A fitted model's guesses for possibly hypothetical materials (not calculations):

Task: estimate the ML-r2SCAN+rVV10 result for tetragonal AlLiGe2As4 [I-4, tetragonal].
Answer: distance to the next valence band 0.06 eV

Task: estimate the ML-r2SCAN+rVV10 result for GdOI [P4/nmm].
Answer: distance to the next valence band 0.00 eV

Q: What does ML-r²SCAN give for tetragonal TlPS4 [I-4, tetragonal]?
A: The distance to the next valence band is 0.20 eV.

Task: estimate the ML-r²SCAN result for triclinic CoFe3Nb4O16 [P1, triclinic].
Answer: distance to the next valence band 0.05 eV

Q: What does ML-r2SCAN+rVV10 give for rhombohedral AcNa2KBr6 [R3, rhombohedral]?
A: The distance to the next valence band is 0.00 eV.

Task: estimate the ML-r²SCAN result for trigonal VRbTeO6 [P312, trigonal].
Answer: distance to the next valence band 0.13 eV

Task: estimate the ML-r²SCAN result for orthorhombic LiW2O9As [Pmmn, orthorhombic].
Answer: distance to the next valence band 0.00 eV

Task: estimate the ML-r²SCAN result for orthorhombic Al2ScN3 [Amm2, orthorhombic].
Answer: distance to the next valence band 0.35 eV

Task: estimate the ML-r²SCAN result for monoclinic MoLa2SiO8 [P21/c, monoclinic].
Answer: distance to the next valence band 0.00 eV

Task: estimate the ML-r²SCAN result for trigonal WIn2Sr3O9 [P-3m1, trigonal].
Answer: distance to the next valence band 0.00 eV

Task: estimate the ML-r2SCAN+rVV10 result for triclinic Si6H14Br3N2NaO8 [P-1, triclinic].
Answer: distance to the next valence band 0.02 eV

Q: What does ML-r2SCAN+rVV10 give for ReSbTeF10 [Cmmm]?
A: The distance to the next valence band is 0.32 eV.

Task: estimate the ML-r²SCAN result for trigonal TlLiF4 [P-31m, trigonal].
Answer: distance to the next valence band 0.00 eV

Task: estimate the ML-r²SCAN result for monoclinic V2InTlO8 [Pm, monoclinic].
Answer: distance to the next valence band 0.12 eV

Task: estimate the ML-r2SCAN+rVV10 result for tetragonal PdK2I4 [P4/mmm, tetragonal].
Answer: distance to the next valence band 0.02 eV

Task: estimate the ML-r2SCAN+rVV10 result for KYTl2Sb2Cl16 [C2/c].
Answer: distance to the next valence band 0.00 eV